Estimated by a model fitted to DFT

- monoclinic hafnium(IV) oxide in P2<sub>1</sub>/c, migration of the Cd<sub>Hf</sub>–V<sub>Hf</sub> pair, q=-6: ML-r2SCAN meta-GGA migration barrier 2.36 eV